formula & space group & functional & conduction spin splitting [meV] \\
\hline
Ca5As2O2 & C2/m & ML-r2SCAN with spin–orbit coupling & 0.0 \\
C9H7NOS2 & P21/c & ML-r2SCAN with spin–orbit coupling & 0.0 \\